Estimates, from a fitted model

Columns: ML-estimated transverse sound velocity [km/sec]; ML-estimated melting point T_m [kelvin]; ML-estimated highest zone-center phonon frequency [meV]; ML-estimated thermal conductivity κ [W/m·K]
Au0.12Sb0.03Cu0.15Te0.7 is 1.6 778 22 0.76
Ag2S0.9Se0.1 is 1.1 1040 37 0.27
LiNi0.25Fe0.2275Ga0.0225Co0.5O2 is 4.0 1479 78 4.4
CaSiS3 is 2.9 1250 74 1.8